Values estimated by a neural network for possibly hypothetical materials (not first-principles results)

| compound | symmetry | case | functional | result |
|---|---|---|---|---|
| monoclinic GaCsPo₂ | C2/c | 300 K | ML-r²SCAN+rVV10 | lattice thermal conductivity without isotope scattering 0.48 W m⁻¹ K⁻¹ |
| rhombohedral TmTlTe₂ | R3̄m | 300 K | ML-DFT (r2SCAN) | lattice thermal conductivity without isotope scattering 1.10 W m⁻¹ K⁻¹ |
| Ni4SiO6 | Pmma | at 300 K | ML-DFT (r2SCAN) | lattice thermal conductivity without isotope scattering 15.1 W m⁻¹ K⁻¹ |
| orthorhombic POCl | Pmmn | 300 K | ML-r²SCAN+U+rVV10 | lattice thermal conductivity without isotope scattering 3.5 W m⁻¹ K⁻¹ |
| orthorhombic Al₂SrTe₄ | Cccm | 300 K | ML-r²SCAN+rVV10 | lattice thermal conductivity without isotope scattering 1.85 W m⁻¹ K⁻¹ |
| hexagonal AlZnY₃S₇ | P6₃ | 300 K | ML-DFT (r2SCAN) | lattice thermal conductivity without isotope scattering 1.65 W m⁻¹ K⁻¹ |
| tetragonal AgTl₃Sb₂Se₆ | P4₂/mnm | - | ML-r²SCAN+rVV10 | isotopically pure average lattice thermal conductivity at 300 K (r2SCAN, BTE) 0.38 W m⁻¹ K⁻¹ |
| triclinic Mg₃TmBaBrO₅ | P1̄ | temperature: 300 | ML-r²SCAN+D4 | isotopically pure average lattice thermal conductivity at 300 K (r2SCAN, BTE) 3.15 W m⁻¹ K⁻¹ |
| monoclinic Hg₂Sb₃I | C2/c | 300 K | ML-r²SCAN+rVV10 | lattice thermal conductivity without isotope scattering 0.75 W m⁻¹ K⁻¹ |
| tetragonal KSi₂Se₄ | I4/mmm | 300 K | ML-r²SCAN+rVV10 | lattice thermal conductivity without isotope scattering 0.94 W m⁻¹ K⁻¹ |
| monoclinic MgSO₄·H₂O | C2/c | 300 K | ML-r²SCAN+U | lattice thermal conductivity without isotope scattering 3.7 W m⁻¹ K⁻¹ |
| monoclinic AlLiGe₂N₄ | C2 | temperature: 300 | ML-r²SCAN+rVV10 | isotopically pure average lattice thermal conductivity at 300 K (r2SCAN, BTE) 76 W m⁻¹ K⁻¹ |
| SnWO4 | Pbcn | at 300 K | ML-DFT (r2SCAN) | lattice thermal conductivity without isotope scattering 1.29 W m⁻¹ K⁻¹ |
| cubic Cd₃HgTe₄ | P4̄3m | - | ML-r²SCAN+rVV10 | isotopically pure average lattice thermal conductivity at 300 K (r2SCAN, BTE) 1.27 W m⁻¹ K⁻¹ |
| triclinic Sr₄H₁₅C₆N₃O₂ | P1̄ | - | ML-DFT (r2SCAN) | isotopically pure average lattice thermal conductivity at 300 K (r2SCAN, BTE) 1.31 W m⁻¹ K⁻¹ |
| Cu(NO3)2 | P-1 | at 300 K | ML-r²SCAN+U | lattice thermal conductivity without isotope scattering 3.03 W m⁻¹ K⁻¹ |